{"formula": "MgSiP2", "sg": "I-42d", "case": "C on P's site", "xc": "ML-r²SCAN with HSE06 band edges", "remark": "further charges may be stable", "(0/−1) level relative to the valence band maximum [eV]": 0.36}
{"formula": "Zr2WO4(PO4)2", "sg": "Pbcn", "case": "Al on Zr's site", "xc": "ML-r²SCAN with HSE06 band edges", "remark": "further charges may be stable", "(0/−1) level relative to the valence band maximum [eV]": 1.73}
{"formula": "Ca3Mn6H6W2O18", "sg": "C2221", "case": "N on O's site", "xc": "ML-HSE06", "remark": "further charges may be stable", "(0/−1) level relative to the valence band maximum [eV]": 0.81}
{"formula": "Ca3Ge2As4", "sg": "P21/c", "case": "Mo on As's site", "xc": "ML-r²SCAN with HSE06 band edges", "remark": "further charges may be stable", "(0/−1) level relative to the valence band maximum [eV]": 0.71}
{"formula": "trigonal AgInP2Se6", "sg": "P-31c, No. 163", "case": "N on the Se site (NSe)", "xc": "ML-r²SCAN+rVV10 with HSE06 band edges", "remark": "further charges may be stable", "(0/−1) level relative to the valence band maximum [eV]": 0.43}
{"formula": "rhombohedral silver hexafluorotantalate (AgTaF6)", "sg": "R-3, No. 148", "case": "Cr on the Ta site (CrTa)", "xc": "ML-r²SCAN with HSE06 band edges", "remark": "further charges may be stable", "(0/−1) level relative to the valence band maximum [eV]": 2.37}
{"formula": "tetragonal germanium diselenide (GeSe2)", "sg": "I-42d, No. 122", "case": "Ni on the Ge site (NiGe)", "xc": "ML-HSE06", "remark": "further charges may be stable", "(0/−1) level relative to the valence band maximum [eV]": 0.52}
{"formula": "tetragonal CuPb2InS4", "sg": "I-42m, No. 121", "case": "Pb-on-In antisite defect (PbIn)", "xc": "ML-HSE06", "remark": "further charges may be stable", "(0/−1) level relative to the valence band maximum [eV]": 0.09}
{"formula": "monoclinic SrSn3S4", "sg": "Pm, No. 6", "case": "As on the S site (AsS)", "xc": "ML-HSE06", "remark": "further charges may be stable", "(0/−1) level relative to the valence band maximum [eV]": 0.00}
{"formula": "tetragonal AgZn2GaS4", "sg": "I-42m, No. 121", "case": "Zn-on-Ga antisite defect (ZnGa)", "xc": "ML-r²SCAN with HSE06 band edges", "remark": "further charges may be stable", "(0/−1) level relative to the valence band maximum [eV]": 0.39}
{"formula": "SrCoTaO5", "sg": "Imm2", "case": "W on Ta's site", "xc": "ML-r²SCAN with HSE06 band edges", "remark": "further charges may be stable", "(0/−1) level relative to the valence band maximum [eV]": 3.00}
{"formula": "tetragonal Hf2Os4InSb", "sg": "P4/mmm, No. 123", "case": "vacant Hf site (VHf)", "xc": "ML-DD-RSH-CAM", "remark": "further charges may be stable", "(0/−1) level relative to the valence band maximum [eV]": 0.21}
{"formula": "rhombohedral silver bismuth selenide (AgBiSe2)", "sg": "R-3m, No. 166", "case": "N on the Se site (NSe)", "xc": "ML-r²SCAN with HSE06 band edges", "remark": "further charges may be stable", "(0/−1) level relative to the valence band maximum [eV]": 0.00}
{"formula": "Mg3Se2S", "sg": "Cc", "case": "La on Mg's site", "xc": "ML-r²SCAN+rVV10 with HSE06 band edges", "remark": "further charges may be stable", "(0/−1) level relative to the valence band maximum [eV]": 3.78}
{"formula": "orthorhombic tellurium dioxide (TeO2)", "sg": "P2_12_12_1, No. 19", "case": "N on the Te site (NTe)", "xc": "ML-r²SCAN with HSE06 band edges", "remark": "further charges may be stable", "(0/−1) level relative to the valence band maximum [eV]": 1.33}
{"formula": "trigonal SnGeSiO6", "sg": "P312, No. 149", "case": "vacant Si site (VSi)", "xc": "ML-r²SCAN with HSE06 band edges", "remark": "further charges may be stable", "(0/−1) level relative to the valence band maximum [eV]": 2.06}
{"formula": "cubic TiFeRuSi", "sg": "F-43m, No. 216", "case": "In on the Si site (InSi)", "xc": "ML-r²SCAN with HSE06 band edges", "remark": "further charges may be stable", "(0/−1) level relative to the valence band maximum [eV]": 0.00}
{"formula": "orthorhombic Ba5Sb4", "sg": "Cmce, No. 64", "case": "Ge on the Sb site (GeSb)", "xc": "ML-r²SCAN+rVV10 with HSE06 band edges", "remark": "further charges may be stable", "(0/−1) level relative to the valence band maximum [eV]": 0.13}
{"formula": "monoclinic Ga2MoO4(SeO3)2", "sg": "P2_1/c, No. 14", "case": "H interstitial defect (H(i))", "xc": "ML-r²SCAN+rVV10 with HSE06 band edges", "remark": "further charges may be stable", "(0/−1) level relative to the valence band maximum [eV]": 4.09}
{"formula": "monoclinic indium tantalate (InTaO4)", "sg": "P2/c, No. 13", "case": "Nb on the Ta site (NbTa)", "xc": "ML-DD-RSH-CAM", "remark": "further charges may be stable", "(0/−1) level relative to the valence band maximum [eV]": 5.56}
{"formula": "monoclinic PaTaO5", "sg": "C2/c, No. 15", "case": "N on the O site (NO)", "xc": "ML-HSE06", "remark": "further charges may be stable", "(0/−1) level relative to the valence band maximum [eV]": 1.55}
{"formula": "rhombohedral gallium germanium telluride (GaGeTe)", "sg": "R-3m, No. 166", "case": "Al on the Te site (AlTe)", "xc": "ML-HSE06", "remark": "further charges may be stable", "(0/−1) level relative to the valence band maximum [eV]": 0.07}
{"formula": "Ca2Ge7O16", "sg": "P-4b2", "case": "V on Ge's site", "xc": "ML-r²SCAN with HSE06 band edges", "remark": "further charges may be stable", "(0/−1) level relative to the valence band maximum [eV]": 3.87}
{"formula": "InGa7N8", "sg": "Cm", "case": "Be on In's site", "xc": "ML-r²SCAN with HSE06 band edges", "remark": "further charges may be stable", "(0/−1) level relative to the valence band maximum [eV]": 0.38}
{"formula": "orthorhombic Cu2ZnGeSe2S2", "sg": "Pmn2_1, No. 31", "case": "N on the Se site (NSe)", "xc": "ML-DD-RSH-CAM", "remark": "further charges may be stable", "(0/−1) level relative to the valence band maximum [eV]": 0.85}
{"formula": "La3Mo4O16F", "sg": "P-1", "case": "F on O's site", "xc": "ML-HSE06", "remark": "further charges may be stable", "(0/−1) level relative to the valence band maximum [eV]": 4.94}
{"formula": "cubic cesium hydride (CsH)", "sg": "Fm-3m, No. 225", "case": "Nd on the Cs site (NdCs)", "xc": "ML-HSE06", "remark": "further charges may be stable; 4f levels left out", "(0/−1) level relative to the valence band maximum [eV]": 3.46}
{"formula": "cubic magnesium selenide (MgSe)", "sg": "Fm-3m, No. 225", "case": "Ag on the Mg site (AgMg)", "xc": "ML-HSE06", "remark": "further charges may be stable", "(0/−1) level relative to the valence band maximum [eV]": 0.70}
{"formula": "MgGeN2", "sg": "I-42d", "case": "Ge on N's site", "xc": "ML-HSE06", "remark": "further charges may be stable", "(0/−1) level relative to the valence band maximum [eV]": 2.80}
{"formula": "chalcopyrite Ga0.5Al0.5P", "case": "Mg on the Ga site (MgGa)", "xc": "ML-r²SCAN with HSE06 band edges", "remark": "further charges may be stable", "(0/−1) level relative to the valence band maximum [eV]": 0.06}
{"formula": "monoclinic Zn(SGeN)2", "sg": "C2/c, No. 15", "case": "N-on-S antisite defect (NS)", "xc": "ML-DD-RSH-CAM", "remark": "further charges may be stable", "(0/−1) level relative to the valence band maximum [eV]": 1.56}
{"formula": "CuGaO2", "sg": "R-3m", "case": "Ni on Cu's site", "xc": "ML-HSE06", "remark": "further charges may be stable", "(0/−1) level relative to the valence band maximum [eV]": 2.35}